Estimates for ideal, clean interfaces

* film of Ni(111) on TiO(20-1): estimated r2SCAN+rVV10 work of separation 3.61 J/m²
* film of Fe4N(100) on Be(0001): estimated r2SCAN+rVV10 work of separation 3.97 J/m²
* film of HfB2(0001) on VTc(111): estimated r2SCAN+rVV10 work of separation 4.92 J/m²
* film of Bi(01-12) on W2B(101): estimated r2SCAN+rVV10 work of separation 2.42 J/m²